C₃HfLa₂ (P-3m1, #164), neutral V_C defect, C-rich chemical potentials; ML-r2SCAN; defect formation energy: -0.34 eV
Fr₂O₅Os (P2₁/c, #14); ML-r2SCAN; bulk elastic modulus: 19.1 GPa
Ti5Cd2Cu3Te3O24 (C2/c), (111) surface; ML-r2SCAN; ionization potential (IP): 6.63 eV
amorphous (SiO₂)₀.₇₁(Al₂O₃)₀.₂₁₃(La₂O₃)₀.₀₇₇; an ML model of a learned potential; mass density: 2.91 g/cm³
GdAlO₃ (gadolinium aluminate) (R-3c, #167), Cr_Al defect, under the most favorable growth conditions for the defect; ML-r2SCAN with HSE06 band edges (remark: further charges may be stable); midgap formation energy: 0.15 eV
Cu₂LaSi₂Sr (P-3m1, #164); ML-r2SCAN; rigidity modulus: 40.4 GPa
ordered Hf₂Mo₀.₅W₁.₅PdC₃ (P6₃/mmc, #194), neutral V_Pd defect, Pd-rich chemical potentials; ML-r2SCAN; defect formation energy: 1.69 eV
CaP₂Zn₂ (P-3m1, #164), Er_Zn defect; ML-r2SCAN+rVV10 with HSE06 band edges (remark: further charges may be stable; 4f levels left out); charge-state transition level (0/+) referenced to the VBM: 1.51 eV